Surrogate-model predictions

rhombohedral lanthanum aluminate, complex formed by a Sc-on-La substitution and a C interstitial | ML-HSE06 (remark: shallow levels aren't counted) | transition level ε(0/-) measured down from the CBM 1.4 eV
ZnSe [F-43m], Lu migration by the interstitial mechanism, zinc-blende, charge +1 | surrogate r²SCAN | migration barrier 1.24 eV
monoclinic hafnium oxide [P2₁/c], Fe hopping between interstitial positions, doubly positive | ML-predicted r²SCAN | migration barrier 3.42 eV
zinc blende SiGe, complex formed by a F-on-Si substitution and a H interstitial, alloy in an ordered configuration | estimated HSE06 | binding energy (> 0 is attractive) for (F_Si-Hᵢ)⁰ formed from F_Si⁺ + Hᵢ⁻ 1.87 eV
beta-gallium oxide [C2/m], complex formed by a Cl-on-O substitution and a Li-on-Ga substitution | surrogate HSE06 | binding energy (> 0 is attractive) for E_F = E_v + E_g/2 1.67 eV
cubic yttrium oxide [Ia-3], complex formed by a Zn-on-Y substitution and a Li interstitial | ML-predicted HSE06 (remark: shallow levels aren't counted) | transition level ε(+/0) measured from the VBM 0.8 eV
2H-WSe2 [P63/mmc], Mo on W's site next to Mo on W's site | ML-HSE06 | binding energy (> 0 is attractive) for (Mo_W-Mo_W)⁰ formed from Mo_W⁰ + Mo_W⁰ -0.16 eV
wurtzite aluminum nitride [P6₃mc], Al-vacancy-assisted migration of Al-site Re, singly positive | ML-predicted HSE06 | migration barrier 3.35 eV